Crystal	Space group	System	Method	Remark	E_form at the VBM (q = -1) [eV]
BaSr2(CO3)2F2	Cmcm	O on F's site, in the growth that favours it most	ML-r²SCAN with HSE06 band edges	further charges may be stable	3.9
Rb₃VIn₄	P-43m	vanadium self-interstitial, optimal growth conditions for forming the defect	ML-r²SCAN with HSE06 band edges	further charges may be stable	3.3
CdSnSbP	Cc	Se dopant on a Sb site (Se_Sb), optimal growth conditions for forming the defect	ML-r²SCAN+rVV10 with HSE06 band edges	further charges may be stable	2.0
SnGeS₃	P2₁/c	As dopant on a Ge site (As_Ge), optimal growth conditions for forming the defect	ML-r²SCAN+rVV10 with HSE06 band edges	further charges may be stable	2.0
indium titanate (In₂TiO₅)	Pnma	F dopant on an O site (F_O), optimal growth conditions for forming the defect	ML-r²SCAN with HSE06 band edges	further charges may be stable	4.8
CuGaSeS	I212121	interstitial H, in the growth that favours it most	ML-r²SCAN with HSE06 band edges	further charges may be stable	3.2
CdAlSbS	R3m	C dopant on a Sb site (C_Sb), optimal growth conditions for forming the defect	ML-r²SCAN+rVV10 with HSE06 band edges	further charges may be stable	2.9
BaBMnO6	P312	Ba vacancy, in the growth that favours it most	ML-r²SCAN with HSE06 band edges	further charges may be stable	4.9
AlAsS4	P3121	Cl on S's site, in the growth that favours it most	ML-r²SCAN with HSE06 band edges	further charges may be stable	3.1
ScTeO₄	C2	C dopant on an O site (C_O), optimal growth conditions for forming the defect	ML-r²SCAN with HSE06 band edges	further charges may be stable	9.7
stannite-type Cu₂CdSnTe₄	-	Al dopant on a Sn site (Al_Sn), optimal growth conditions for forming the defect	ML-r²SCAN+rVV10 with HSE06 band edges	further charges may be stable	0.4
barium fluoride (BaF₂)	Pnma	Ba vacancy (V_Ba), optimal growth conditions for forming the defect	ML-r²SCAN with HSE06 band edges	further charges may be stable	5.0
TlGaP₂	Cmcm	O dopant on a P site (O_P), optimal growth conditions for forming the defect	ML-r²SCAN with HSE06 band edges	further charges may be stable	2.4
AGGS (AgGaGeS₄)	I-4	Fe dopant on a Ga site (Fe_Ga), optimal growth conditions for forming the defect	ML-r²SCAN with HSE06 band edges	further charges may be stable	2.0
Sr₂OTe	P4/nmm	Sr self-interstitial (Srᵢ), optimal growth conditions for forming the defect	ML-r²SCAN+rVV10 with HSE06 band edges	further charges may be stable	6.9
germanium dioxide (GeO₂)	P3₁21	As dopant on a Ge site (As_Ge), optimal growth conditions for forming the defect	ML-r²SCAN with HSE06 band edges	further charges may be stable	5.6